Calculated results with some random noise added

- monoclinic HfO2, Ti substituting for Hf adjacent to the Ba-on-Hf substitution: approximate HSE06 (remark: the host may rearrange around Ba_Hf–Ti_Hf(0); the host may rearrange around Ba_Hf(0)) binding energy (attraction positive) for Ba_Hf(0) + Ti_Hf(0) → Ba_Hf–Ti_Hf(0) 1.14 eV